rhombohedral Al<sub>4</sub>GeS<sub>8</sub> (R3m) / ML-HSEsol / predicted band gap: 0.89 eV
Na in Ag at 400 K / ML-DFT (r2SCAN) / free energy of segregation to grain boundaries: -0.30 eV
interface between Pd<sub>5</sub>B<sub>2</sub> and Si (111) / ML-r2SCAN with HSE06 band edges (remark: this method failed a lab check) / electron barrier: 0.62 eV
Te (P63/mmc), dilute Sc solute / ML-r2SCAN+rVV10 / heat of solution from its element: -2.89 eV
monoclinic SnRh<sub>2</sub>K<sub>2</sub>O<sub>6</sub> (C2/m) / ML-DFT (r2SCAN) / energy of formation: -1.48 eV per atom
Hf2SiN4 (P-3m1), N vacancy / ML-hybrid DFT (HSE06) (remark: further charges may be stable) / transition level above valence band (0/-1): 2.77 eV
hexagonal HfB<sub>2</sub> (0001) deposited on orthorhombic ZnGeN<sub>2</sub> (010), coincidence cell 2 / ML-r2SCAN+rVV10 (remark: this method failed a lab check) / work of separation: 3.96 J/m²
Pna21 ZnSiN2(010) on C2/c Li3TaO4(001) / ML-r2SCAN+rVV10 (remark: this method failed a lab check) / work of separation: 2.35 J/m²
Fe (110) in contact with Nb-terminated Nb<sub>2</sub>AlC (0001) / ML-r2SCAN+rVV10 (remark: this method failed a lab check) / work of separation: 5.06 J/m²
rhombohedral ZnMgSeS (R3m), substitutional nickel impurity at the magnesium site (Ni<sub>Mg</sub>) / ML-hybrid DFT (HSE06) (remark: further charges may be stable) / transition level above valence band (0/-1): 2.13 eV
AlAs<sub>1−x</sub>P<sub>x</sub> (x = 0.125)/AlAs<sub>1−x</sub>Sb<sub>x</sub> (x = 0.1875) heterostructure, strained to Al<sub>0.375</sub>Ga<sub>0.625</sub>As (001) / ML-HSE06 with spin–orbit coupling (remark: this method failed a lab check) / electron barrier from the first layer into the second: 0.01 eV
hexagonal Fe<sub>3</sub>C<sub>2</sub>Ge(10-10) (P6<sub>3</sub>/mmc) / ML-DFT (r2SCAN) / surface energy: 1.49 J/m²
tetragonal Th<sub>2</sub>TiSi<sub>2</sub>C<sub>2</sub>(103) (I4/mmm) / ML-RPBE / adsorption energy of N by RPBE: -1.81 eV
CsNdTe2 (P2/m) / ML-DFT (r2SCAN) / bulk modulus: 25.6 GPa
monoclinic CrCaP<sub>2</sub>O<sub>7</sub>(010) (Cc), from the bulk band edges / ML-hybrid DFT (HSE06) / ionization potential: 6.08 eV
triclinic Ni<sub>3</sub>Nb<sub>7</sub>ScO<sub>22</sub> (P1) / ML-hybrid DFT (HSE06) / predicted band gap: 3.81 eV